# ML estimates for materials that may not exist

| compound | space group | case | functional | remark | result |
|---|---|---|---|---|---|
| amorphous Y37La32Si20Ti11 oxynitride with 31% N | - | - | ML-r²SCAN | a learned potential made the glass | energy of formation (E_form) -2.83 eV per atom |
| orthorhombic AgPdCrO₄ | Pnma, #62 | chromium diffusion via vacancies, ion charge: 2, path: the easiest | ML-r2SCAN+U on a learned potential's paths | - | migration barrier 2.23 eV |
| orthorhombic Sn₂GeS₃ | Pnma, #62 | Nb(Ge) defect, at the defect's most favorable μ limit | ML-r2SCAN+rVV10 with HSE06 band edges | further charges may be stable | defect formation energy E^f for a mid-gap Fermi level 1.83 eV |
| Ba3RhS6 | C2/m | - | ML-r²SCAN | - | effective hole mass 2.23 m_0 |